ML-r2SCAN meta-GGA gives a neutral missing O atom in CaAg2HfO4 (space group Pbcm) (O-rich chemical potentials) a ΔE_f of 3.98 eV. ML-r2SCAN meta-GGA gives a neutral missing N atom in Ca2SN2 (space group I4/mmm) (N-rich chemical potentials) a ΔE_f of 0.92 eV. ML-r2SCAN meta-GGA predicts that a neutral Na vacancy in Na2Rh3Ga5 (space group Cmc21) (Na-rich) has a ΔE_f of 1.05 eV. ML-r2SCAN meta-GGA predicts that a neutral missing Se atom in Sc7Si2Se2 (space group Imm2) (Se-rich chemical potentials) has a ΔE_f of 4.36 eV. ML-r2SCAN meta-GGA gives a neutral missing Fe atom in WMo2FeB3 (space group Cmcm) (Fe-rich chemical potentials) a ΔE_f of 1.60 eV. ML-r2SCAN meta-GGA gives a neutral missing Mo atom in Fr2Mo2O7 (space group P-1) (Mo-rich chemical potentials) a ΔE_f of 11.26 eV. ML-r2SCAN meta-GGA gives a neutral missing Fe atom in ErTi2Fe9 (space group P-1) (Fe-rich chemical potentials) a ΔE_f of 2.10 eV. ML-r2SCAN meta-GGA gives a neutral missing Ba atom in Ba3LaCuAs4 (space group P21/c) (Ba-rich chemical potentials) a ΔE_f of 4.29 eV. ML-r2SCAN meta-GGA predicts that a neutral missing N atom in Mg2ZnN2 (space group I4/mmm) (N-rich chemical potentials) has a ΔE_f of 1.71 eV. ML-r2SCAN meta-GGA predicts that a neutral missing O atom in Th3Mg2Sn2Ge3O18 (space group P-1) (O-rich chemical potentials) has a ΔE_f of 3.90 eV. ML-r2SCAN meta-GGA gives a neutral missing Y atom in Y3CdN (space group Pm-3m) (Y-rich chemical potentials) a ΔE_f of 2.70 eV. ML-r2SCAN meta-GGA predicts that a neutral missing Ni atom in TiNi2 (space group I4/mmm) (Ni-rich chemical potentials) has a ΔE_f of 1.41 eV. ML-HSE06 hybrid DFT gives a neutral missing O atom in TaSO5 (space group C2) (O-rich chemical potentials) a ΔE_f of 2.19 eV. ML-DFT (PBEsol) gives a neutral missing Ag atom in Ag2SbTe2 (space group P-1) (Ag-rich chemical potentials) a ΔE_f of 0.24 eV. ML-r2SCAN+rVV10 gives a neutral missing O atom in hafnium tungstate (space group P213) (O-rich chemical potentials) a ΔE_f of 5.07 eV. ML-r2SCAN meta-GGA predicts that a neutral missing Sn atom in CaMgSnO4 (space group Pnma) (Sn-rich chemical potentials) has a ΔE_f of 9.90 eV. ML-r2SCAN meta-GGA gives a neutral missing In atom in YMn4In4 (space group P63/mmc) (In-rich chemical potentials) a ΔE_f of 1.41 eV. ML-r2SCAN meta-GGA predicts that a neutral missing C atom in Mn2InC (space group R-3m) (C-rich chemical potentials) has a ΔE_f of 0.86 eV. ML-r2SCAN meta-GGA predicts that a neutral missing Pt atom in HfNbNiPt5 (space group P-3m1) (Pt-rich chemical potentials) has a ΔE_f of 1.71 eV. ML-r2SCAN meta-GGA predicts that a neutral missing La atom in La5Nb24 (space group I-43m) (La-rich chemical potentials) has a ΔE_f of 2.78 eV. ML-r2SCAN+U predicts that a neutral missing O atom in La2AlNi2BO8 (space group P4122) (O-rich chemical potentials) has a ΔE_f of 5.35 eV. ML-r2SCAN meta-GGA gives a neutral missing W atom in Ba7W5O21 (space group P-3m1) (W-rich chemical potentials) a ΔE_f of 3.69 eV. ML-r2SCAN meta-GGA gives a neutral missing Pd atom in PdIn2 (space group Fm-3m) (Pd-rich chemical potentials) a ΔE_f of 1.60 eV. ML-r2SCAN meta-GGA gives a neutral missing C atom in Hf4ZrC5 (space group I4/m) (C-rich chemical potentials) a ΔE_f of 1.20 eV. ML-r2SCAN+rVV10 predicts that a neutral missing Te atom in BeMnTe2 (space group R3m) (Te-rich chemical potentials) has a ΔE_f of 3.69 eV. ML-r2SCAN+rVV10 predicts that a neutral missing In atom in InGeSb (space group Pnma) (In-rich chemical potentials) has a ΔE_f of 1.41 eV. ML-HSE06 hybrid DFT predicts that a neutral missing S atom in Cs2Gd4Sc2Cu6S13 (space group C2/m) (S-rich chemical potentials) has a ΔE_f of 3.69 eV. ML-r2SCAN+rVV10 gives a neutral missing Si atom in HgZnSiSe4 (space group I-4) (Si-rich chemical potentials) a ΔE_f of 3.38 eV. ML-r2SCAN meta-GGA gives a neutral Pa vacancy in Pa2ZrN3 (space group Immm) (Pa-rich) a ΔE_f of 2.33 eV. ML-r2SCAN meta-GGA gives a neutral N vacancy in Sr2La2YN4 (space group P21/m) (N-rich) a ΔE_f of 3.08 eV. ML-r2SCAN meta-GGA gives a neutral missing O atom in Y2BiO2 (space group I4/mmm) (O-rich chemical potentials) a ΔE_f of 6.16 eV. ML-r2SCAN meta-GGA predicts that a neutral missing O atom in CuGa31O48 (space group R3) (O-rich chemical potentials) has a ΔE_f of 2.17 eV.